ML estimates (not calculations):

CoInCl₄ in bilayer form; ML-r²SCAN+rVV10 (remark: this method failed a lab check); work of separation 0.198 J/m²
bilayer Sb2Te2S; ML-r²SCAN+rVV10 (remark: this method failed a lab check); work of separation 0.309 J/m²
TaPdTe₅ in bilayer form; ML-r²SCAN+rVV10 (remark: this method failed a lab check); work of separation 0.351 J/m²
bilayer LuF₃ (space group 12); ML-r²SCAN+rVV10 (remark: this method failed a lab check); work of separation 0.416 J/m²
bilayer Cu2As4S3Cl2; ML-r²SCAN+rVV10 (remark: this method failed a lab check); work of separation 0.351 J/m²
CuBr(OH) in bilayer form; ML-r²SCAN+rVV10 (remark: this method failed a lab check); work of separation 0.389 J/m²
MgGa₂Se₄ in bilayer form; ML-r²SCAN+rVV10 (remark: this method failed a lab check); work of separation 0.246 J/m²
ScCl₃ in bilayer form; ML-r²SCAN+rVV10 (remark: this method failed a lab check); work of separation 0.162 J/m²
FeCoTe₄ in bilayer form; ML-r²SCAN+rVV10 (remark: this method failed a lab check); work of separation 0.566 J/m²
NbZrS₄ in bilayer form; ML-r²SCAN+rVV10 (remark: this method failed a lab check); work of separation 0.327 J/m²
bilayer AgC2S2O6F6; ML-r²SCAN+rVV10 (remark: this method failed a lab check); work of separation 0.157 J/m²
bilayer BaAsSe3; ML-r²SCAN+rVV10 (remark: this method failed a lab check); work of separation 0.283 J/m²
CrSiTe₃ in bilayer form; ML-r²SCAN+rVV10 (remark: this method failed a lab check); work of separation 0.274 J/m²
bilayer NiBr2; ML-r²SCAN+rVV10 (remark: this method failed a lab check); work of separation 0.220 J/m²
CuTe in bilayer form; ML-r²SCAN+rVV10 (remark: this method failed a lab check); work of separation 0.344 J/m²
bilayer Pd2SbTe2; ML-r²SCAN+rVV10 (remark: this method failed a lab check); work of separation 0.591 J/m²
bilayer Nb3WSe8; ML-r²SCAN+rVV10 (remark: this method failed a lab check); work of separation 0.371 J/m²
Li₂WSe₄ in bilayer form; ML-r²SCAN+rVV10 (remark: this method failed a lab check); work of separation 0.205 J/m²
bilayer SnBi2Te4; ML-r²SCAN+rVV10 (remark: this method failed a lab check); work of separation 0.310 J/m²
HgGeF₄ in bilayer form; ML-r²SCAN+rVV10 (remark: this method failed a lab check); work of separation 0.297 J/m²
AlSTe₃ in bilayer form; ML-r²SCAN+rVV10 (remark: this method failed a lab check); work of separation 0.304 J/m²
bilayer MgGeSe3; ML-r²SCAN+rVV10 (remark: this method failed a lab check); work of separation 0.242 J/m²
AgGeTe in bilayer form; ML-r²SCAN+rVV10 (remark: this method failed a lab check); work of separation 0.344 J/m²
CrS in bilayer form; ML-r²SCAN+rVV10 (remark: this method failed a lab check); work of separation 0.407 J/m²
Zn₃Al₂S₆ in bilayer form; ML-r²SCAN+rVV10 (remark: this method failed a lab check); work of separation 0.392 J/m²
bilayer Ta3SeI7; ML-r²SCAN+rVV10 (remark: this method failed a lab check); work of separation 0.264 J/m²
InGeSe₃ in bilayer form; ML-r²SCAN+rVV10 (remark: this method failed a lab check); work of separation 0.256 J/m²
YGaI in bilayer form; ML-r²SCAN+rVV10 (remark: this method failed a lab check); work of separation 0.236 J/m²
ThSe₂Br₂ in bilayer form; ML-r²SCAN+rVV10 (remark: this method failed a lab check); work of separation 0.217 J/m²
bilayer Co2S; ML-r²SCAN+rVV10 (remark: this method failed a lab check); work of separation 0.449 J/m²
ThS₂Br₂ in bilayer form; ML-r²SCAN+rVV10 (remark: this method failed a lab check); work of separation 0.210 J/m²
ZnSeO₃(H₂O) in bilayer form; ML-r²SCAN+rVV10 (remark: this method failed a lab check); work of separation 0.267 J/m²